Surrogate-model predictions for possibly hypothetical materials (not first-principles results)

Pt5SiB2 (Immm) by ML-r²SCAN => dielectric loss factor ε″ at 633 nm wavelength 21.6
Mo2NiAl4Si2 (I4/mmm, #139) by ML-r²SCAN => dielectric loss factor ε″ at 633 nm wavelength 14.9
La2PtSi3 (P6/mmm, #191) by ML-r²SCAN => dielectric loss factor ε″ at 633 nm wavelength 19.8
MnFe4Sn (F-43m) by ML-r²SCAN => dielectric loss factor ε″ at 633 nm wavelength 22.1
RuRhPd (Cmcm) by ML-r²SCAN => dielectric loss factor ε″ at 633 nm wavelength 36.8
YbBi2 (P6_3/mmc, #194) by ML-r²SCAN => dielectric loss factor ε″ at 633 nm wavelength 23.7
Hf3NbS3N (Cmmm) by ML-r²SCAN => dielectric loss factor ε″ at 633 nm wavelength 19.8
La2PdPtP2 (P-6m2, #187) by ML-r²SCAN => dielectric loss factor ε″ at 633 nm wavelength 13.3
Dy2PdZn3 (Fmmm, #69) by ML-r²SCAN => dielectric loss factor ε″ at 633 nm wavelength 10.9
Sr4SiGe4As3Pt8 (P4/nmm, #129) by ML-r²SCAN => dielectric loss factor ε″ at 633 nm wavelength 12.9
Y3Al2Zn2In2 (C2/m) by ML-r²SCAN => dielectric loss factor ε″ at 633 nm wavelength 16.2
Ca4HfMg6Zr2Ti2 (P31m, #157) by ML-r²SCAN => dielectric loss factor ε″ at 633 nm wavelength 17.2